Machine-learning estimates, not calculations

Formula, Functional, Remark, Result
LaPd3 (110) (Pm-3m)/Ta5Ge3 (110) (I4/mcm), estimated r²SCAN+rVV10, -, work per unit area to separate the interface into two free surfaces 3.71 J/m^2
Cu3Al (001) (Pmmn)/CdS (10-10) (P6_3mc), estimated r²SCAN+rVV10, this method failed a lab check: work of separation, work per unit area to separate the interface into two free surfaces 1.09 J/m^2
LaSb (100) (Fm-3m)/YZn (110) (Pm-3m), estimated r²SCAN+rVV10, -, work per unit area to separate the interface into two free surfaces 1.44 J/m^2
Cd (10-11) (P6_3/mmc)/SrCaGe (001) (Pnma), estimated r²SCAN+rVV10, this method failed a lab check: work of separation, work per unit area to separate the interface into two free surfaces 1.3 J/m^2
NiGe (001) (Pnma)/BeS (100) (F-43m), estimated r²SCAN+rVV10, this method failed a lab check: work of separation, work per unit area to separate the interface into two free surfaces 0.88 J/m^2
Co2FeSi (110) (Fm-3m)/Ta2AlC (0001) (P6_3/mmc), estimated r²SCAN+rVV10, -, work per unit area to separate the interface into two free surfaces 5.05 J/m^2
SrHg (110) (Pm-3m)/NbTe4 (100) (P4/mcc), estimated r²SCAN+rVV10, -, work per unit area to separate the interface into two free surfaces 1.3 J/m^2
Tl (0001) (P6_3/mmc)/Ta5B6 (111) (Cmmm), estimated r²SCAN+rVV10, -, work per unit area to separate the interface into two free surfaces 1.91 J/m^2
P4/mmm TaRu(101) on Fm-3m CaS(100), estimated r²SCAN+rVV10, this method failed a lab check: work of separation, work per unit area to separate the interface into two free surfaces 1.15 J/m^2
RuAl (110)/ZnGa2O4 (001) (spinel type), estimated r²SCAN+rVV10, this method failed a lab check: a work of adhesion's change between two substrates, reversible work per unit area to separate the interface into two free surfaces 1.4 J/m^2
Mn2Au (001) (I4/mmm)/ZnTe (110) (F-43m), estimated r²SCAN+rVV10, this method failed a lab check: work of separation, work per unit area to separate the interface into two free surfaces 1.39 J/m^2
YGe3 (010) (Cmcm)/WC (10-10) (P-6m2), estimated r²SCAN+rVV10, -, work per unit area to separate the interface into two free surfaces 3.45 J/m^2
Ni (001)/Sc-terminated ScB2 (11−21) (aluminium diboride type), estimated r²SCAN+rVV10, "this method has passed no lab check, and failed one on pairs that react", reversible work per unit area to separate the interface into two free surfaces 3.9 J/m^2
CoAl (110) (Pm-3m)/Pd2B (110) (Pnnm), estimated r²SCAN+rVV10, -, work per unit area to separate the interface into two free surfaces 3.04 J/m^2
Ni3Se2 (10-11) (R32)/LuS (100) (Fm-3m), estimated r²SCAN+rVV10, -, work per unit area to separate the interface into two free surfaces 1.59 J/m^2
TaSi2 (10-10) (P6_422)/TiSi (001) (Pnma), estimated r²SCAN+rVV10, -, work per unit area to separate the interface into two free surfaces 3.34 J/m^2
Zr3AlN (010) (Cmcm)/CoB (001) (Pnma), estimated r²SCAN+rVV10, -, work per unit area to separate the interface into two free surfaces 4.56 J/m^2
CuAl (10-1) (C2/m)/TiAl (110) (P4/mmm), estimated r²SCAN+rVV10, -, work per unit area to separate the interface into two free surfaces 3.13 J/m^2
Pnma NiGe(001) on P-4m2 CdZnTe2(100) [zincblende (110)], estimated r²SCAN+rVV10, this method failed a lab check: work of separation, work per unit area to separate the interface into two free surfaces 0.77 J/m^2
YSi2 (10-10) (P6/mmm)/SrN6 (011) (Fddd), estimated r²SCAN+rVV10, this method failed a lab check: work of separation, work per unit area to separate the interface into two free surfaces 0.41 J/m^2
TaIrTe4 (001) (Pmn2_1)/Rb2PtS2 (011) (Immm), estimated r²SCAN+rVV10, this method failed a lab check: work of separation, work per unit area to separate the interface into two free surfaces 0.37 J/m^2
IrO2 (100) (P4_2/mnm)/MgCu2 (111) (Fd-3m), estimated r²SCAN+rVV10, -, work per unit area to separate the interface into two free surfaces 4.37 J/m^2
CoSn2 (100) (I4/mcm)/Ag (111) (Fm-3m), estimated r²SCAN+rVV10, -, work per unit area to separate the interface into two free surfaces 1.57 J/m^2
Pbcn V2C(111) on R-3m PdCoO2(0001), estimated r²SCAN+rVV10, -, work per unit area to separate the interface into two free surfaces 5.11 J/m^2
NaN3 (01-12) (R-3m)/Ag2ZnSiO4 (010) (Pc), estimated r²SCAN+rVV10, -, work per unit area to separate the interface into two free surfaces 0.82 J/m^2
SiTe2 (0001) (P-3m1)/Rh (111) (Fm-3m), estimated r²SCAN+rVV10, -, work per unit area to separate the interface into two free surfaces 2.16 J/m^2
Ca (110) (Fm-3m)/Pd (111) (Fm-3m), estimated r²SCAN+rVV10, -, work per unit area to separate the interface into two free surfaces 3.26 J/m^2
P43212 Y2Ge2O7(001) on Fm-3m RbBr(100), estimated r²SCAN+rVV10, -, work per unit area to separate the interface into two free surfaces 0.56 J/m^2
Imm2 SrSi6N8(110) on F-43m HoNiSb(110), estimated r²SCAN+rVV10, -, work per unit area to separate the interface into two free surfaces 2.29 J/m^2
SrGa4 (112) (I4/mmm)/NbP (101) (I4_1md), estimated r²SCAN+rVV10, -, work per unit area to separate the interface into two free surfaces 1.97 J/m^2
LiPd (0001) (P-6m2)/Mg (10-11) (P6_3/mmc), estimated r²SCAN+rVV10, -, work per unit area to separate the interface into two free surfaces 2.88 J/m^2
I-4 Zr3Te(100) on Pm-3m PdCu3(100), estimated r²SCAN+rVV10, -, work per unit area to separate the interface into two free surfaces 3.04 J/m^2